Estimates for ideal, clean interfaces

Formula  Method  Remark  Work of separation [J/m²]
Mg(0001) on Rb<sub>2</sub>Te(111)  ML-estimated r2SCAN+rVV10  this method failed a lab check: work of separation  0.3
Ni<sub>3</sub>Sn<sub>4</sub>(100) on TlF(100)  ML-estimated r2SCAN+rVV10  this method failed a lab check: work of separation  0.8
LiPd(0001) on K<sub>2</sub>S(111)  ML-estimated r2SCAN+rVV10  this method failed a lab check: work of separation  0.5
rock-salt NbN(100) on Ir(110)  ML-estimated r2SCAN+rVV10  -  3.9
P4/nmm AgLaOS(001) on Pnma AlO2H(100)  ML-estimated r2SCAN+rVV10  -  0.6
P6/mmm ThNi2(0001) on Fd-3m SrPd2(111)  ML-estimated r2SCAN+rVV10  -  2.6
V<sub>3</sub>Ge(100) on SmRh(110)  ML-estimated r2SCAN+rVV10  -  3.2
Tl(0001) in contact with CuAl2-structured Ta<sub>2</sub>Si(101)  ML-estimated r2SCAN+rVV10  this method has passed no lab check, and failed one on pairs that react  1.7
PtGeSe(010) on Li<sub>3</sub>NbO<sub>4</sub>(100)  ML-estimated r2SCAN+rVV10  -  0.4
Ta<sub>4</sub>N<sub>5</sub>(001) on Mo<sub>2</sub>N(001)  ML-estimated r2SCAN+rVV10  -  2.7
TiSi<sub>2</sub>(001) (Fddd) on Au(100)  ML-estimated r2SCAN+rVV10  -  2.9
In(101) in contact with scheelite-structured SrMoO<sub>4</sub>(112)  ML-estimated r2SCAN+rVV10  this method failed a lab check: a work of adhesion's change between two substrates  0.5
Nb<sub>3</sub>Al<sub>2</sub>C(110) on Y<sub>2</sub>Ti<sub>2</sub>O<sub>7</sub>(110)  ML-estimated r2SCAN+rVV10  this method failed a lab check: work of separation  1.8
NbAs(001) on ScAlN<sub>2</sub>(110) [wurtzite (10-10)]  ML-estimated r2SCAN+rVV10  this method failed a lab check: work of separation  2.9
YCu<sub>5</sub>(10-10) on ThN(100)  ML-estimated r2SCAN+rVV10  -  2.3
TiN(001) in contact with CuAl2-structured Mo<sub>2</sub>B(101)  ML-estimated r2SCAN+rVV10  this method has passed no lab check, and failed one on pairs that react  2.6
BaMg<sub>2</sub>Sb<sub>2</sub>(10-11) on ZnSb<sub>2</sub>O<sub>6</sub>(100)  ML-estimated r2SCAN+rVV10  -  1.1
P21212 Pd7Se4(100) on Pca21 ZrO2(100)  ML-estimated r2SCAN+rVV10  this method failed a lab check: work of separation  1.1
PaIr<sub>3</sub>(100) on WC(10-10)  ML-estimated r2SCAN+rVV10  -  5.7
LaBi(100) on TiS<sub>3</sub>(101)  ML-estimated r2SCAN+rVV10  this method failed a lab check: work of separation  0.7
PbTe(100) on CdZnTe<sub>2</sub>(100) [zincblende (110)]  ML-estimated r2SCAN+rVV10  -  0.3
Ag(100) on RbSmS<sub>2</sub>(10-14)  ML-estimated r2SCAN+rVV10  this method failed a lab check: work of separation  0.8
AcH<sub>2</sub>(111) on ScSi(010)  ML-estimated r2SCAN+rVV10  -  1.5
I4/m Ti5Te4(100) on P21/c MoO2(010)  ML-estimated r2SCAN+rVV10  -  0.7
tetragonal MoO<sub>2</sub>(001) on ZrRh<sub>3</sub>(100)  ML-estimated r2SCAN+rVV10  -  2.8
P4/mbm Nb3B2(110) on Pm-3m LaCd(110)  ML-estimated r2SCAN+rVV10  -  3
Ca<sub>4</sub>Bi<sub>2</sub>O(001) on MgTe(10-10)  ML-estimated r2SCAN+rVV10  -  0.5
V<sub>3</sub>S(101) on Ta<sub>2</sub>Te<sub>3</sub>(20-1)  ML-estimated r2SCAN+rVV10  -  1.2
Cmcm CrB(111) on I41md NbP(001)  ML-estimated r2SCAN+rVV10  -  4.7
LaPt<sub>2</sub>(100) on Ru<sub>2</sub>Si(010)  ML-estimated r2SCAN+rVV10  -  3.1
PdTe(10-10) on LaOCl(001)  ML-estimated r2SCAN+rVV10  this method failed a lab check: work of separation  0.3
Ni<sub>3</sub>Se<sub>2</sub>(10-11) on SrNb<sub>4</sub>O<sub>6</sub>(001)  ML-estimated r2SCAN+rVV10  -  1.3